Calculated results with some random noise added

Q: What does approximate HSE06 give for a nearest-neighbor pair of C substituting for N and a B atom occupying a Si site in β-Si3N4?
A: The association energy for B_Si(-1) + C_N(-1) → B_Si–C_N(-2) is -0.9 eV.

Q: What does approximate HSE06 give for a Zr_Hf substitution next to a Hf vacancy in polar orthorhombic HfO2 (remark: Zr_Hf–v_Hf(0) has rearranged away from the named sites; the host may rearrange around Zr_Hf–v_Hf(0); Zr_Hf–v_Hf can rearrange into a lower defect; v_Hf(0) can rearrange into a lower defect; the host may rearrange around v_Hf(0); v_Hf can rearrange into a lower defect)?
A: The energy lowering upon pairing, Zr_Hf(0) + v_Hf(0) → Zr_Hf–v_Hf(0) is 0.02 eV.

Task: estimate the approximate HSE06 result for the nearest-neighbour pair of a single Y atom replacing Zr and Ta substituting for Hf in Hf0.5Zr0.5O2 in hafnia's polar orthorhombic form, with Hf and Zr in alternate (001) planes.
Answer: energy gain upon Ta_Hf(0) + Y_Zr(-1) → Ta_Hf–Y_Zr(-1) 0.29 eV

Task: estimate the approximate HSE06 result for Al on Ga's site next to a vacancy of Ga in β-Ga2O3 (remark: Al_Ga–v_Ga can rearrange into a lower defect; v_Ga can rearrange into a lower defect).
Answer: neutral binding energy 0.26 eV